Machine-learning estimates, not calculations

Task: estimate the ML-r2SCAN+rVV10 result for R-3m B6As(01-12) on 6H SiC(0001)A.
Answer: ideal work of separation (W_sep) 3.39 J/m^2

Q: What does ML-r2SCAN+rVV10 give for tetragonal Ag₄SiO₄(101) with a cubic TiN(100) overlayer (remark: this method failed a lab check: work of separation)?
A: The ideal work of separation (W_sep) is 1.83 J/m^2.

Q: What does ML-r2SCAN+rVV10 give for rhombohedral SrSn₂As₂(0001) with a TiAl3-type NbGa₃(001) overlayer?
A: The ideal work of separation (W_sep) is 1.23 J/m^2.

Task: estimate the ML-r2SCAN+rVV10 result for Fm-3m Co2FeAl(100) on I4/mmm Pt2Si(100).
Answer: ideal work of separation (W_sep) 3.67 J/m^2

Task: estimate the ML-r2SCAN+rVV10 result for orthorhombic NiSi(011) with an orthorhombic Pt₂Ge₃(100) overlayer.
Answer: ideal work of separation (W_sep) 2.56 J/m^2

Q: What does ML-r2SCAN+rVV10 give for tetragonal Nb₄N₅(100) with a hexagonal Ho(101̄0) overlayer?
A: The ideal work of separation (W_sep) is 3.71 J/m^2.

Q: What does ML-r2SCAN+rVV10 give for P4132 Mo3Al2C(100) on Pm-3m SrMg(100)?
A: The ideal work of separation (W_sep) is 2.71 J/m^2.

Q: What does ML-r2SCAN+rVV10 give for tetragonal MnIr(112) with a cubic ScSe(100) overlayer?
A: The ideal work of separation (W_sep) is 2.51 J/m^2.

Q: What does ML-r2SCAN+rVV10 give for Sr(111) on Ti-ended Ti2SC(0001) (211 MAX structure) (remark: this method has passed no lab check, and failed one on pairs that react)?
A: The separation work is 1.68 J/m^2.

Task: estimate the ML-r2SCAN+rVV10 result for rhombohedral RbTbS₂(101̄4) with a hexagonal Zr₅Si₃(101̄1) overlayer (remark: this method failed a lab check: work of separation).
Answer: ideal work of separation (W_sep) 1.49 J/m^2

Q: What does ML-r2SCAN+rVV10 give for rhombohedral RbSmS₂(101̄4) with an A15 Nb₃Te(110) overlayer (remark: this method failed a lab check: work of separation)?
A: The ideal work of separation (W_sep) is 1.75 J/m^2.

Task: estimate the ML-r2SCAN+rVV10 result for cubic Cu₃Au(100) with a monoclinic Ta₂Te₃(201̄) overlayer.
Answer: ideal work of separation (W_sep) 1.31 J/m^2